The following values are all machine-learning estimates of the named functional's results, rather than calculations or measurements. Some random noise has been added.

The estimated r2SCAN result for the dopant segregation energy (best interface site relative to the semiconductor interior, negative if the interface is preferred) of the Ta interstitial at the interface of Ni3Ge on Ge(110) (remark: an idealized interface) is -2.9 eV.
System: the VN (rock salt)/Si(110) heterointerface hosting an interstitial Cl atom (remark: an idealized interface); functional: estimated r2SCAN; interfacial segregation energy (energy at the preferred interface site, taking the semiconductor interior as zero): about -4.0 eV.
The short answer is that the estimated r2SCAN interfacial segregation energy (energy at the preferred interface site, taking the semiconductor interior as zero) for As occupying one Ge site at the interface between Ir and Ge(001) (remark: an idealized interface) is about -1.6 eV.
We report the estimated r2SCAN solute segregation energy (energy with the dopant at its preferred interface site less that with it in the semiconductor) for substitutional B on the Ge site where Ni3Ge meets Ge(001) (remark: an idealized interface) as -1.27 eV.
Modelling an extra C atom between lattice sites at the buried interface of Pd2Ge-covered Si(111) (remark: an idealized interface) with estimated r2SCAN, one finds that the segregation energy (energy change on moving the dopant from inside the semiconductor to its most stable interface site) is -1.1 eV.
For Ga occupying one Si site at the junction of NbS and Si(001) (remark: an idealized interface), estimated r2SCAN gives the energy of segregation (dopant at the optimal interface site minus dopant in the semiconductor) as about -1.73 eV.
The short answer is that the estimated r2SCAN best-site segregation energy (interface minus semiconductor interior) for the Mo3Si/Ge(001) interface with S substituting for Ge (remark: an idealized interface) is -2.7 eV.
Note that the estimated r2SCAN best-site segregation energy for As on the Si sublattice located at the Si(001)/amorphous Y0.6B0.4O1.5 boundary (remark: an idealized interface; a learned potential made the glass) is about -0.4 eV.
For a system consisting of the Ag interstitial located at the Si(111)/Y3Ge5 boundary (remark: an idealized interface), the estimated r2SCAN segregation energy (minimum dopant energy over interface sites minus its energy within the semiconductor) is -0.8 eV.
According to estimated r2SCAN, the minimum segregation energy (interface minus semiconductor interior, at the most favourable site) for the Lu/Si(111) interface with a single N interstitial (remark: an idealized interface) equals about -2.1 eV.
Here the segregation energy (negative when the best interface site is more stable than a site inside the semiconductor) for one Te atom in place of a host Si atom at the interface that Si(111) forms with Ni2B (remark: an idealized interface) is given by estimated r2SCAN as -1.41 eV.
The interfacial segregation energy that estimated r2SCAN assigns to the H_i defect sitting between the NiAl film and the Si(110) surface (remark: an idealized interface) is -1.24 eV.
Estimated r2SCAN | a single Al interstitial in the interfacial region of Bi/Si(001) (remark: an idealized interface) | best-site segregation energy (interface minus semiconductor interior) | about -1.7 eV
For substitutional Sb on the Ge site in the interfacial region of Na/Ge(110) (remark: an idealized interface), the best-site segregation energy at the estimated r2SCAN level of theory is about -1.4 eV.
Using estimated r2SCAN, we find that the segregation energy per dopant atom for an extra Fe atom between lattice sites in the interfacial region of Hf3Ge2/Ge(110) (remark: an idealized interface) is -2.45 eV.
Going by estimated r2SCAN, the dopant segregation energy for a single Ag interstitial at the interface of Si(110) with an overlayer of SrGe (remark: an idealized interface) should be -2.9 eV.
